Compound & Space group & Method & Maximum polar LO phonon wavenumber [1/cm] \\
\hline
triclinic Mg3Mo2O9 & P-1 & ML-r2SCAN and PBEsol+U & 1007 \\